Estimated by a model fitted to DFT

formula	method	remark	work of separation [J/m2]
Fe₃C (010) (Pnma)/MgB₂ (10-10) (P6/mmm) stack	surrogate r2SCAN+rVV10	-	5.1
CuCrO₂ (1-102) (R-3m)/K₂O (110) (Fm-3m) stack	surrogate r2SCAN+rVV10	-	1
Sr₃GeO (100) (Pnma)/YAlO₃ (100) (Pnma) stack	surrogate r2SCAN+rVV10	-	1.2
HoRh (111) (Pm-3m)/SiO₂ (10-10) (P3₂21) stack	surrogate r2SCAN+rVV10	this method failed a lab check: work of separation	3.2
SrH₂ (100) (Pnma)/Rb₂PtCl₆ (111) (Fm-3m) stack	surrogate r2SCAN+rVV10	-	0.6
Ag (001) deposited on CrB-type YSi (010)	surrogate r2SCAN+rVV10	this method has passed no lab check, and failed one on pairs that react	1.8
YCu₅ (0001) (P6/mmm)/PbSe (111) (Fm-3m) stack	surrogate r2SCAN+rVV10	this method failed a lab check: work of separation	1.3
Fm-3m Rb2TeCl6(111) on Pn-3m Cu2O(111)	surrogate r2SCAN+rVV10	-	0.6
TiTe₂ (0001) (P-3m1)/RbO (011) (Immm) stack	surrogate r2SCAN+rVV10	this method failed a lab check: work of separation	0.4
ZrGe₂ (010) (Cmcm)/MoSi₂ (001) (I4/mmm) stack	surrogate r2SCAN+rVV10	-	2.9
Sm₂O₂Te (103) (I4/mmm)/InGaAs₂ (100) (P-4m2) [zincblende (110)] stack	surrogate r2SCAN+rVV10	-	0.7
ZrO₂ (100) (P4₂/nmc)/TaON (100) (P2₁/c) stack	surrogate r2SCAN+rVV10	-	1.7
TaSi₂ (0001) (P6₄22)/TiIr₃ (111) (Pm-3m) stack	surrogate r2SCAN+rVV10	-	5.5
Ta₂N (11-2-1) (P-31m)/Mo₅Ge₃ (110) (I4/mcm) stack	surrogate r2SCAN+rVV10	-	3.9
LaMg₃ (111) (Fm-3m)/TbHg (110) (Pm-3m) stack	surrogate r2SCAN+rVV10	-	1.9
Pd₇Se₄ (110) (P2₁2₁2)/CdSiAs₂ (110) (I-42d) stack	surrogate r2SCAN+rVV10	this method failed a lab check: work of separation	1.6